Properties predicted by machine learning for materials that may not exist.

The (1-11) surface plane of LiO4TlZn2 (P1) was studied in ML-r2SCAN, where its specific surface energy equals 0.93 J/m2.

Within ML-PBEsol, NbRh5Si (P4/mmm) is found to have a ρ(300 K) of 14.4 μΩ·cm.